Wherever a method is named below, the value is a machine-learned estimate of what it would give, not a calculation or measurement. Some random noise has been added.

With the ML-estimated hybrid DFT (HSE06) functional, the defect binding energy (pair and separate parts all uncharged, positive means bound) for a complex of bismuth at a site normally held by Mo and an adsorbed scandium atom at nearest-neighbour separation in MoSe2 monolayer works out to 2.9 eV.
Modelling P on O's site next to W on Al's site in α-Al2O3 (R-3c) with ML-estimated hybrid DFT (HSE06), one finds that the binding energy Eb (positive means attraction) for neutral defects is 2.10 eV.
With the ML-estimated hybrid DFT (HSE06) functional, the E_b for neutral pair from neutral constituents (energy released on pairing) for the Fe_{In}–Sc_{i} pair in CuAu-I ordered In0.5Ga0.5As (atomically ordered alloy) works out to 1.3 eV.
Question: For a Cl dopant on an O site adjacent to a H dopant on an O site in B1 magnesium oxide, what is the pairing energy for neutral defects (positive means attraction) in ML-estimated hybrid DFT (HSE06)? Answer: 2.88 eV.
As for the Au_i-Mn_In associate in indium(III) phosphide (InP), the binding energy of the complex (neutral defects, positive means attraction) with ML-estimated hybrid DFT (HSE06) comes out at 1.1 eV.
With the ML-estimated hybrid DFT (HSE06) functional, the association energy (neutral pair from neutral constituents, energy released on pairing) for a P–Se defect pair (PO–SeO) in α-quartz germania works out to about 0.21 eV.
In ML-estimated hybrid DFT (HSE06), the complex binding energy for neutral defects (energy released on pairing) associated with a vacancy of Ga next to N on P's site in zinc-blende GaP (F-43m) is 0.44 eV.
The table lists the ML-estimated hybrid DFT (HSE06) Eb (neutral defects, > 0 is attractive) for calcium on the hafnium site complexed with titanium at an interstitial site in HZO (HfZrO4) (Pc, alloy with ordered site occupancy) as about 6.7 eV.
In the case of Cl on Se's site next to Sb on Zn's site in zinc-blende ZnSe (F-43m), the complex binding energy (energy released on pairing) for neutral defects from ML-estimated hybrid DFT (HSE06) is 1.54 eV.
